Rough figures, taken from calculations and perturbed at random

crystal	symmetry	case	functional	result
Sc2O3	Ia-3	As interstitial carrying total charge -1, bixbyite	approximate r2SCAN	migration barrier (in all three dimensions) 1.21 eV
ZnS	F-43m	Se migration by the vacancy mechanism, zinc-blende, on S's site, paired with a vacancy of S, charge +2	approximate r2SCAN	migration barrier (in all three dimensions) 2.13 eV
GaAs	F-43m	Zn in interstitial configuration carrying total charge 0, zinc-blende	approximate HSE06	diffusion barrier (in all three dimensions) 0.86 eV
3C-SiC	-	Mg(i)^+2	approximate r2SCAN	migration barrier (in all three dimensions) 2.52 eV